Machine-learning estimates, not calculations

1. monoclinic zirconia, pair made of chromium in an interstitial position and hydrogen in an interstitial position (Cr_i–H_i): estimated HSE06 binding energy (positive if they attract) (Cr_i(-1) + H_i(-1) → Cr_i–H_i(-2)) 0.14 eV
2. monoclinic gallium oxide, pair made of substitutional carbon on the oxygen site and fluorine in an interstitial position (C_O–F_i): estimated HSE06 binding energy (positive if they attract) (C_O(+2) + F_i(-1) → C_O–F_i(+1)) 1.66 eV
3. ferroelectric orthorhombic hafnium oxide, pair made of substitutional lutetium on the hafnium site and manganese in an interstitial position (Lu_Hf–Mn_i): surrogate HSE06 binding energy (positive if they attract) (Lu_Hf(-1) + Mn_i(+4) → Lu_Hf–Mn_i(+3)) 0.93 eV
4. bixbyite yttrium oxide, pair made of substitutional silver on the yttrium site and a vacancy on the oxygen sublattice (AgY–VO): estimated HSE06 binding energy (positive if they attract) (Ag_Y(-2) + v_O(+1) → Ag_Y–v_O(-1)) 1.39 eV
5. alpha-quartz SiO2 (P3221), Ge on Si's site next to Nb on Si's site: ML-HSE06 binding energy (positive if they attract) (Ge_Si(0) + Nb_Si(0) → Ge_Si–Nb_Si(0)) 0.11 eV
6. zinc oxide, pair made of substitutional beryllium on the zinc site and substitutional carbon on the zinc site (BeZn–CZn): ML-estimated HSE06 binding energy (positive if they attract) (Be_Zn(0) + C_Zn(+2) → Be_Zn–C_Zn(+2)) 0.46 eV
7. rutile (titanium dioxide), pair made of substitutional lithium on the titanium site and substitutional yttrium on the titanium site (LiTi–YTi): estimated HSE06 binding energy (positive if they attract) (Li_Ti(-1) + Y_Ti(+1) → Li_Ti–Y_Ti(0)) 0.73 eV
8. 4H-SiC (P63mc), Al on C's site next to interstitial H: estimated HSE06 binding energy (positive if they attract) (Al_C(+1) + H_i(+1) → Al_C–H_i(+2)) 0.66 eV
9. zinc-blende ZnS (F-43m), interstitial Be next to interstitial Cu: ML-estimated HSE06 binding energy (positive if they attract) (between neutral defects) 0.82 eV
10. magnesium oxide, pair made of substitutional boron on the magnesium site and substitutional sulfur on the oxygen site (BMg–SO): estimated HSE06 binding energy (positive if they attract) (B_Mg(-1) + S_O(0) → B_Mg–S_O(-1)) 1.72 eV
11. cubic diamond (carbon), pair made of bismuth at a substitutional site and tin at a substitutional site (BiC–SnC): ML-predicted HSE06 binding energy (positive if they attract) (Bi_C(+1) + Sn_C(0) + h⁺ → Bi_C–Sn_C(+2)) -1.5 eV
12. gallium nitride, pair made of substitutional yttrium on the gallium site and a vacancy on the gallium sublattice (YGa–VGa): ML-predicted HSE06 binding energy (positive if they attract) (Y_Ga(0) + v_Ga(-2) → Y_Ga–v_Ga(-2)) 0.55 eV